Machine-learning estimates, not calculations

We ran ML-estimated HSE06 on a chlorine atom occupying an oxygen lattice site complexed with an indium atom occupying an aluminum lattice site (Cl_O–In_Al) in alpha-alumina (remark: shallow levels aren't counted) and found that its transition level (+1/−1) above E_v is 6.93 eV.
When a calcium atom occupying a beryllium lattice site complexed with a fluorine atom occupying an oxygen lattice site (Ca_Be–F_O) in wurtzite beryllium oxide is calculated with ML-estimated HSE06 (remark: shallow levels aren't counted), the transition level (−3/−5) above E_v is 9.57 eV.
We ran estimated HSE06 on B on Mg's site next to Sn on Mg's site in MgO (space group Fm-3m) (remark: shallow levels aren't counted) and found that its double acceptor level (−1/−2) above E_v is 6.29 eV.
We ran estimated HSE06 on an aluminum atom occupying a germanium lattice site complexed with a magnesium atom occupying a germanium lattice site (Al_Ge–Mg_Ge) in rutile germanium dioxide (remark: shallow levels aren't counted) and found that its triple acceptor level (−2/−3) above E_v is 1.84 eV.
When a copper interstitial defect complexed with interstitial oxygen (Cu_i–O_i) in hexagonal lanthanum oxide (space group P-3m1) is calculated with ML-estimated HSE06 (remark: shallow levels aren't counted), the transition level (+2/0) above E_v is 1.88 eV.
When an arsenic atom occupying an oxygen lattice site complexed with a fluorine interstitial defect (As_O–F_i) in ferroelectric orthorhombic hafnium oxide is calculated with ML-predicted HSE06 (remark: shallow levels aren't counted), the transition level (+4/+2) above E_v is 1.89 eV.
When a potassium atom occupying an aluminum lattice site complexed with a molybdenum atom occupying an aluminum lattice site (K_Al–Mo_Al) in cubic aluminum arsenide is calculated with ML-HSE06 (remark: shallow levels aren't counted), the acceptor ionization energy (0/−1) is 1.02 eV.
We ran ML-estimated HSE06 on a beryllium atom occupying a cerium lattice site complexed with an oxygen vacancy (Be_Ce–V_O) in ceria (CeO2) (space group Fm-3m) (remark: shallow levels aren't counted) and found that its triple donor level (+3/+2) above E_v is 0.63 eV.
We ran ML-estimated HSE06 on an oxygen atom occupying a phosphorus lattice site complexed with an iron interstitial defect (O_P–Fe_i) in zinc-blende indium phosphide (space group F-43m) (remark: shallow levels aren't counted) and found that its donor level (+1/0) above E_v is 1.01 eV.
When a lithium interstitial defect complexed with a sodium interstitial defect (Li_i–Na_i) in alpha-quartz silica is calculated with estimated HSE06 (remark: shallow levels aren't counted), the transition level (+2/0) above E_v is 5.12 eV.
We ran ML-HSE06 on a rhenium atom occupying a silicon lattice site complexed with antisite silicon on the oxygen sublattice (Re_Si–Si_O) in sinoite (disilicon dinitride oxide) (remark: shallow levels aren't counted) and found that its double acceptor level (−1/−2) above E_v is 5.22 eV.
When Se on C's site next to interstitial N in 3C-SiC (space group F-43m) is calculated with ML-estimated HSE06 (remark: shallow levels aren't counted), the transition level (+3/+1) above E_v is 0.13 eV.
We ran surrogate HSE06 on As on Si's site next to S on Si's site in zinc-blende SiGe (space group F-43m) (an ordered alloy) (remark: shallow levels aren't counted) and found that its double donor level (+2/+1) above E_v is 0.37 eV.
We ran ML-estimated HSE06 on Be on C's site next to Be on C's site in C (space group Fd-3m) (remark: shallow levels aren't counted) and found that its triple acceptor level (−2/−3) above E_v is 4.95 eV.
We ran ML-predicted HSE06 on silver at a substitutional site complexed with a sodium interstitial defect (Ag_Ge–Na_i) in germanium-I (remark: shallow levels aren't counted) and found that its acceptor ionization energy (0/−1) is 0.31 eV.
We ran estimated HSE06 on a cadmium atom occupying a gallium lattice site complexed with a zinc atom occupying a gallium lattice site (Cd_Ga–Zn_Ga) in hexagonal gallium nitride (remark: shallow levels aren't counted) and found that its acceptor ionization energy (0/−1) is 0.43 eV.
We ran surrogate HSE06 on a lutetium atom occupying a silicon lattice site complexed with a magnesium atom occupying a silicon lattice site (Lu_Si–Mg_Si) in beta-silicon nitride (remark: shallow levels aren't counted) and found that its triple acceptor level (−2/−3) above E_v is 2.55 eV.
We ran ML-estimated HSE06 on Cd on Al's site next to Zr on Al's site in wurtzite AlN (space group P63mc) (remark: shallow levels aren't counted) and found that its donor level (+1/0) above E_v is 0.44 eV.
When a niobium atom occupying a tin lattice site complexed with a vanadium interstitial defect in tetragonal rutile tin dioxide is calculated with surrogate HSE06 (remark: shallow levels aren't counted), the transition level (+4/+3) above E_v is 1.69 eV.
We ran surrogate HSE06 on a boron atom occupying a calcium lattice site complexed with a potassium atom occupying a calcium lattice site (B_Ca–K_Ca) in fluorite calcium fluoride (remark: shallow levels aren't counted) and found that its double donor level (+2/+1) above E_v is 0.76 eV.
When a carbon atom occupying a tungsten lattice site complexed with a gallium atom occupying a tungsten lattice site (C_W–Ga_W) in 2H-tungsten disulfide (space group P6_3/mmc) is calculated with surrogate HSE06 (remark: shallow levels aren't counted), the acceptor ionization energy (0/−1) is 0.22 eV.
We ran ML-estimated HSE06 on an arsenic vacancy complexed with a lithium interstitial defect (V_As–Li_i) in zinc-blende gallium arsenide (remark: shallow levels aren't counted) and found that its transition level (0/−2) above E_v is 1.24 eV.
When a silver atom occupying a zinc lattice site complexed with a zirconium atom occupying a zinc lattice site (Ag_Zn–Zr_Zn) in B4 zinc oxide is calculated with ML-HSE06 (remark: shallow levels aren't counted), the double donor level (+2/+1) above E_v is 0.33 eV.
When a silicon atom occupying a strontium lattice site complexed with a titanium vacancy (Si_Sr–V_Ti) in antiferrodistortive strontium titanate is calculated with surrogate HSE06 (remark: shallow levels aren't counted), the transition level (−2/−4) above E_v is 3.28 eV.